Estimated by a model fitted to DFT

Sn on Si's site next to interstitial Fe in diamond cubic Si [Fd-3m] was studied in ML-estimated HSE06 (remark: shallow levels aren't counted), where its ε(+1/0) − E_V equals 0.79 eV.
Within ML-predicted HSE06, Ga on the Ge sublattice with the Ni-on-Ge substitution as its nearest neighbour in α-quartz GeO2 [P3121] (remark: shallow levels aren't counted) is found to have a 0/-1 ionization level above the VBM of 1.75 eV.
Substitutional P on the Si sublattice beside Co substituting for Si in beta-SiC was studied in ML-predicted HSE06 (remark: shallow levels aren't counted), where its position of the +1/0 level above the VBM equals 0.86 eV.
A Cl interstitial next to an extra, interstitial Cu atom in hexagonal La2O3 [P-3m1] was studied in ML-predicted HSE06 (remark: shallow levels aren't counted), where its transition level for +3/+2 relative to the VBM equals 1.8 eV.
A complex of a Re atom occupying a Si site and an O atom at an interstitial site in β-Si3N4 was studied in ML-HSE06 (remark: shallow levels aren't counted), where its energy of the +2/+1 transition above the valence band top equals 0.5 eV.
Within ML-predicted HSE06, the Ag_Hf-W_Hf complex in m-HfO2 (remark: shallow levels aren't counted) is found to have a location of ε(-2/-3) above the valence band edge of 4.24 eV.
Within ML-HSE06, Hf replacing an Al atom paired with a Fe atom at an interstitial site in wurtzite AlN (remark: shallow levels aren't counted) is found to have a +3/+2 level relative to the VBM of 0.51 eV.
A single O interstitial directly beside interstitial Ga in wurtzite GaN [P63mc] was studied in ML-HSE06 (remark: shallow levels aren't counted), where its ε(+1/-1) above the valence band maximum equals 2.99 eV.